Ta7Ir6B8 (space group P6/m, hexagonal), neutral iridium monovacancy, Ir-rich by ML-r²SCAN -> formation energy 1.87 eV
FeNiBi4O10 (space group I4_1/a, tetragonal), neutral iron monovacancy, Fe-rich by ML-r2SCAN+U -> formation energy 6.03 eV
ZrVSi (space group P4/nmm, tetragonal), neutral vanadium monovacancy, V-rich by ML-r²SCAN -> formation energy 3.00 eV
Cr5Rh2O12 (space group C2/m), neutral O vacancy, O-rich by ML-r²SCAN -> formation energy 3.16 eV
Nb3NiC (space group Cmcm, orthorhombic), neutral niobium monovacancy, Nb-rich by ML-r²SCAN -> formation energy 3.56 eV
Hf2CoCu (space group P2_1/m, monoclinic), neutral cobalt monovacancy, Co-rich by ML-r²SCAN -> formation energy 1.66 eV
Cu3Ni (space group P6_3/mmc, hexagonal), neutral copper monovacancy, Cu-rich by ML-r²SCAN -> formation energy 1.21 eV
antiperovskite FeCo3N, neutral nitrogen monovacancy, N-rich by ML-r²SCAN -> formation energy 0.41 eV
HfMn2Pt9 (space group P4/mmm, tetragonal), neutral manganese monovacancy, Mn-rich by ML-r²SCAN -> formation energy 2.71 eV
C14H20Br3IN2 (space group C2/c, monoclinic), neutral hydrogen monovacancy, H-rich by ML-r2SCAN+rVV10 -> formation energy 1.65 eV
HfGe (space group Pnma), neutral Hf vacancy, Hf-rich by ML-r²SCAN -> formation energy 2.64 eV
YScZn2Ag2Te6 (space group Imma, orthorhombic), neutral silver monovacancy, Ag-rich by ML-r²SCAN -> formation energy 0.25 eV
Ni3Ir7 (space group Amm2, orthorhombic), neutral nickel monovacancy, Ni-rich by ML-r²SCAN -> formation energy 1.38 eV
barium platinate (space group C222_1, orthorhombic), neutral barium monovacancy, Ba-rich by ML-r²SCAN -> formation energy 8.40 eV
ThInSe2 (space group R-3m), neutral In vacancy, In-rich by ML-r2SCAN+rVV10 -> formation energy -0.14 eV
WOS (space group R3m, rhombohedral), neutral tungsten monovacancy, W-rich by ML-r2SCAN+rVV10 -> formation energy 6.06 eV
MgBi2S4 (space group Fd-3m, cubic), neutral sulfur monovacancy, S-rich by ML-r2SCAN+rVV10 -> formation energy 2.35 eV
InSi3N5 (space group Cmcm, orthorhombic), neutral nitrogen monovacancy, N-rich by ML-r²SCAN -> formation energy 3.52 eV
SrCa2Al6C6 (space group P3c1), neutral Sr vacancy, Sr-rich by ML-r²SCAN -> formation energy 2.99 eV
CuZn7Hf8N16 (space group P1), neutral N vacancy, N-rich by ML-r²SCAN -> formation energy 0.17 eV
SrPt5P3 (space group Cmcm, orthorhombic), neutral phosphorus monovacancy, P-rich by ML-r²SCAN -> formation energy 1.85 eV
GaScAs2 (space group P-4m2), neutral Ga vacancy, Ga-rich by ML-r²SCAN -> formation energy 3.34 eV
Pd2AuGa (space group P4/mmm, tetragonal), neutral palladium monovacancy, Pd-rich by ML-r²SCAN -> formation energy 1.22 eV
Na2SnS3 (space group P2_1/c, monoclinic), neutral sulfur monovacancy, S-rich by ML-r²SCAN -> formation energy 1.36 eV
BAs (space group F-43m), neutral As vacancy, As-rich by ML-r²SCAN -> formation energy 5.38 eV
Hf2RhPd (space group Fm-3m, cubic), neutral palladium monovacancy, Pd-rich by ML-r²SCAN -> formation energy 1.75 eV
Mg10Ta6Mn11Te24O18 (space group C2, monoclinic), neutral manganese monovacancy, Mn-rich by ML-r2SCAN+U -> formation energy 2.14 eV
Ti4Al3C6 (space group P63/mmc), neutral C vacancy, C-rich by ML-r²SCAN -> formation energy 0.91 eV
AgZn3 (space group Cmcm, orthorhombic), neutral zinc monovacancy, Zn-rich by ML-LDA -> formation energy 0.52 eV
Ta2WOs (space group Fm-3m), neutral W vacancy, W-rich by ML-r²SCAN -> formation energy 3.28 eV
Zr5Au3B (space group P6_3/mcm, hexagonal), neutral boron monovacancy, B-rich by ML-r²SCAN -> formation energy 1.30 eV
Rb3AlSe3 (space group P213), neutral Se vacancy, Se-rich by ML-r2SCAN+rVV10 -> formation energy 3.74 eV